Rough figures, taken from calculations and perturbed at random

[approximate HSE06] α-Al2O3, N atom occupying an O site next to Zr in place of one Al atom: 0/-1 level relative to the VBM = 7.14 eV
[approximate HSE06] InGaZnO4 in P2/m, one Ga atom in place of a host Zn atom paired with the Zn vacancy at nearest-neighbour distance, an ordered alloy (remark: the host may rearrange around v_Zn(0)): neutral-state association energy = 2.25 eV